TaCrNi6 (space group Pmm2, no. 25) by ML-r²SCAN → plasma frequency 2.38 eV
NdNi2In (space group P4/mmm, no. 123) by ML-r²SCAN → plasma frequency 4.61 eV
Sr2Zn7Ga (space group P-4m2, no. 115) by ML-r²SCAN → plasma frequency 5.62 eV
SrFeRhGe2 (space group I-4m2, no. 119) by ML-r²SCAN → plasma frequency 1.93 eV
YHf2N4 (space group C2/m, no. 12) by ML-r2SCAN+rVV10 → plasma frequency 2.69 eV
Fe3Pd (space group P4/nmm) by ML-r²SCAN → plasma frequency 6.00 eV
W5SiPd4 (space group P4/mmm, no. 123) by ML-r²SCAN → plasma frequency 4.90 eV
LaYSc13Al2Cu2 (space group R-3m) by ML-r²SCAN → plasma frequency 1.58 eV